Estimated by a model fitted to DFT

CuS2 (100) [Pa-3] on a NbN (10-10) [P-6m2] substrate by ML-predicted r²SCAN+rVV10 => work of separation 0.63 J m⁻²
Nb3Al2C (100) [P4_132] on an YZn (100) [Pm-3m] substrate by ML-predicted r²SCAN+rVV10 => work of separation 3.36 J m⁻²